Rough figures, taken from calculations and perturbed at random

## θ-Al2O3, Ge_Al bound to a nearest-neighbour Al vacancy with charge -2
approximate r2SCAN results
hopping barrier for long-range diffusion (along [0 1 0]): 2.92 eV

## SnO2 [P42/mnm], Ta_Sn–V_Sn complex in charge state -3, rutile
approximate HSE06 results
energy barrier for diffusion (excluding formation) (along [0 0 1]): 3.63 eV

## Ge [Fd-3m], interstitial H atoms, q = +1, diamond-cubic
approximate r2SCAN results
diffusion barrier (in all three dimensions): 0.75 eV

## GeO2 [P42/mnm], migration of interstitial Zn, rutile, charge +2
approximate r2SCAN results
migration barrier (along [0 0 1]): 0.33 eV

## 4H-SiC, vanadium interstitial migration, q=+2, unpaired electrons: 3
approximate r²SCAN results
migration energy in the (0 0 1) plane: 3.18 eV

## GaN, Ni(i) carrying total charge +2, wurtzite, unpaired electrons: 2
approximate HSE06 results
migration energy (within the (0 0 1) plane): 1.63 eV

## monoclinic ZrO2, Fe(i) carrying total charge +3, unpaired electrons: 3
approximate HSE06 results
remark: If the spin changes on the way, to 5 unpaired electrons, the barrier in r2SCAN could be as low as 2.87 eV; If the spin changes on the way, to 5 unpaired electrons, the barrier in HSE06 could be as low as 2.59 eV
migration enthalpy (along [1 0 1]): 2.77 eV

## WSe2, interstitially diffusing S in charge state 0, bulk 2H
approximate HSE06 results
migration barrier (within the (0 0 1) plane): 0.53 eV